Rough figures, taken from calculations and perturbed at random.

Property: shift of the electron barrier; system: Ga in a film-side void at the interface of amorphous Ti0.50(Si,Ge)0.50 on Si0.5Ge0.5 (sample 15, site 1, coordinated by 3 Ge and 2 Si); approximate r2SCAN (VASP, relaxed) value: -0.37 eV.
Approximate HSE06 + spin-orbit coupling shift of the electron barrier for the P-on-Si defect in atomic layer 4 (site 1, next to 4 Si atoms) of the Si/amorphous Ti0.50Si0.50 junction, sample 3: -0.33 eV.
In the case of a-Ti0.50(Si,Ge)0.50/Si0.5Ge0.5 interface model 10 with In_Ge in plane 3 (site 3, first shell of 2 Ge and 2 Si), the shift of the electron barrier from approximate HSE06 (VASP, unrelaxed, spin orbit: False) is 0.42 eV.
The predicted shift of the electron barrier for the P-on-Si defect in atomic layer 5 (site 1, next to 4 Si atoms) of the Si/amorphous Ti0.50Si0.50 junction, sample 17, using approximate HSE06 + spin-orbit coupling, is -1.0 eV.
Approximate HSE06 + spin-orbit coupling predicts the shift of the electron barrier for B in a void on the film side of the a-Ti0.33(Si,Ge)0.67/Si0.5Ge0.5 interface (sample 4, site 2, neighbors: 1 Ti) to be about 0.1 eV.
The short answer is that the approximate r2SCAN (VASP, relaxed) shift of the electron barrier for the As-on-Si defect in atomic layer 2 (site 1, next to 4 Si atoms) of the Si/amorphous Ti0.50Si0.50 junction, sample 15 is about -0.28 eV.
At the approximate HSE06 + spin-orbit coupling level, the shift of the electron barrier for the Sn-for-Si substitution in layer 2 of wide a-Ti0.50(Si,Ge)0.50/Si0.5Ge0.5 interface sample 1 (site 1, NN: 3 Ge + 1 Si) is -0.04 eV.
For silicon contacted by amorphous Ti0.50Si0.50 (wide sample 6) with As in place of Si at site 6 of plane 4 (4 neighboring Si atoms), the approximate r2SCAN (VASP, unrelaxed, k points: 3) shift of the electron barrier is about -0.6 eV.
For the shift of the electron barrier of S for Si in the film (site 2, with 5 Ti and 3 Si as neighbours) at a contact of amorphous Ti0.50Si0.50 on Si, sample 1, approximate r2SCAN (Ansatz, on VASP's structure, k points: 4) yields about 0.23 eV.
The table lists the approximate HSE06 + spin-orbit coupling shift of the electron barrier for Se_Si in the amorphous layer of the a-Ti0.50(Si,Ge)0.50/Si0.5Ge0.5 contact (wide sample 6, site 1, neighbors: 3 Ge + 1 Si) as -0.22 eV.
In this work, the shift of the electron barrier for substitutional Se on Ge site 16 (8 Ti neighbors) in the amorphous Ti0.50(Si,Ge)0.50 contact layer on Si0.5Ge0.5 (wide sample 2) at the approximate r2SCAN (VASP, relaxed) level is 0.0 eV.
The approximate r2SCAN (VASP, relaxed) result for the shift of the electron barrier of Ga for Si in plane 2 (site 1, with 4 Si as neighbours) at a contact of amorphous Ti0.33Si0.67 on Si, sample 1 is about 0.22 eV.
